Estimates, from a fitted model

# ML-estimated bulk modulus B [GPa]; ML-estimated Debye temperature [kelvin]; ML-estimated heat of formation [eV per atom]
GdGa$_{3}$(BSe$_{3}$)$_{4}$ = 40.2 223 -0.69
Ni$_{3}$C$_{2}$ = 216 461 0.13
NH4V0.2As0.8O3 = 20.6 319 -0.9
BaPdF$_{4}$ = 51 219 -2.9
InAg$_{2}$Br$_{5}$ = 17.6 119 -0.78
Ca$_{3}$Mn$_{3}$Co$_{4}$Ge$_{2}$O$_{17}$ = 151 510 -2.1
Rb$_{2}$RhO$_{3}$ = 36.8 214 -1.3
Y$_{2}$Rh = 68 185 -0.63
K$_{3}$Sr$_{2}$F$_{7}$ = 41.3 329 -3.6
KIn2I6ClO21 = 26.6 214 -0.63
Cu4In5O17 = 150 433 -1.1
Si$_{0.18}$Ge$_{0.82}$ = 79 393 -0.04
Ba$_{3}$Al$_{2}$Ce$_{3}$O$_{12}$ = 118 394 -3.5
Sr(FeHg$_{3}$)$_{4}$ = 65 156 0.02
NaBe$_{3}$B$_{6}$F$_{25}$ = 12.6 288 -3.2
LiTl3(RhO3)2 = 87 229 -1.0